compound; space group; functional; estimated least direct gap [eV]
Tl3Fe4PbO8; Pbcm; ML-r²SCAN; 0.96
BaMg2N2 (barium magnesium nitride); I4/mmm; ML-HSE06; 2.36